# Predictions of a model fitted to DFT for possibly hypothetical materials (not calculations)

ML-r2SCAN+rVV10 with HSE06 band edges run on PbTiO3(100) [Pm-3m]/HfSe2(0001) [P-3m1] heterostructure finished: barrier height for holes going from PbTiO3 to HfSe2 = -0.03 eV
ML-r2SCAN+rVV10 with HSE06 band edges run on Sr2NBr(10-14) [R-3m]/SrBiO3(10-1) [P2_1/c] heterostructure finished: barrier height for holes going from Sr2NBr to SrBiO3 = 0.04 eV
ML-r2SCAN+rVV10 with HSE06 band edges run on CaBr2(010) [Pnnm]/MgCN2(01-12) [R-3m] heterostructure finished: barrier height for holes going from CaBr2 to MgCN2 = -0.56 eV
ML-r2SCAN+rVV10 with HSE06 band edges run on BaAgSb(0001) [P6_3/mmc]/BaSnO3(100) [Pm-3m] heterostructure finished: barrier height for holes going from BaAgSb to BaSnO3 = 3.30 eV
ML-r2SCAN+rVV10 with HSE06 band edges run on FeP2(010) [Pnnm]/InGaO3(10-10) [P6_3/mmc] heterostructure, coincidence cell 2 finished: barrier height for holes going from FeP2 to InGaO3 = 1.74 eV
ML-r2SCAN+rVV10 with HSE06 band edges run on P4/nmm AgLaOS(001) on Fm-3m PbS(100) finished: barrier height for holes going from AgLaOS to PbS = -0.39 eV
ML-r2SCAN+rVV10 with HSE06 band edges run on NaCl(100) [Fm-3m]/Ba2ZrO4(001) [I4/mmm] heterostructure finished: barrier height for holes going from NaCl to Ba2ZrO4 = -1.46 eV
ML-r2SCAN+rVV10 with HSE06 band edges run on Si3N4(0001) [P6_3/m]/LiO(10-10) [P6_3/mmc] heterostructure finished: barrier height for holes going from Si3N4 to LiO = 1.39 eV
ML-r2SCAN+rVV10 with HSE06 band edges run on GeTe(11-20) [R3m]/MgAl2O4(100) [Fd-3m] heterostructure finished: barrier height for holes going from GeTe to MgAl2O4 = 4.58 eV
ML-r2SCAN+rVV10 with HSE06 band edges run on Fm-3m Ba2MgWO6(100) on I-42d AgGaS2(110), fit 2 finished: barrier height for holes going from Ba2MgWO6 to AgGaS2 = -1.57 eV
ML-r2SCAN+rVV10 with HSE06 band edges run on CaTe(100) [Fm-3m]/NiBr2(0001) [R-3m] heterostructure finished: barrier height for holes going from CaTe to NiBr2 = 2.32 eV
ML-r2SCAN+rVV10 with HSE06 band edges run on P-3m1 MgI2(0001) on Fm-3m SrF2(111) finished: barrier height for holes going from MgI2 to SrF2 = 2.64 eV
ML-r2SCAN+rVV10 with HSE06 band edges run on MnTe(0001) [P6_3/mmc]/InAs(111)A [F-43m] heterostructure finished: barrier height for holes going from MnTe to InAs = 0.37 eV
ML-r2SCAN+rVV10 with HSE06 band edges run on Li2AgSb(110) [F-43m]/SrIn2P2(0001) [P6_3/mmc] heterostructure finished: barrier height for holes going from Li2AgSb to SrIn2P2 = 0.52 eV
ML-r2SCAN+rVV10 with HSE06 band edges run on AlGa3N4(010) [Cm] [wurtzite (11-20)]/InSb(100) [F-43m] heterostructure finished: barrier height for holes going from AlGa3N4 to InSb = -2.12 eV
ML-r2SCAN+rVV10 with HSE06 band edges run on MgRh2O4(111) [Fd-3m]/BaTiO3(100) [P4mm] heterostructure, coincidence cell 3 finished: barrier height for holes going from MgRh2O4 to BaTiO3 = 0.97 eV